Rough figures, taken from calculations and perturbed at random

Q: What does approximate HSE06 give for a complex of Sn at a site normally held by Si and the Sn_Si substitutional defect at nearest-neighbour separation in diamond cubic Si in Fd-3m?
A: The binding energy of the pair in charge state 0 is -0.13 eV.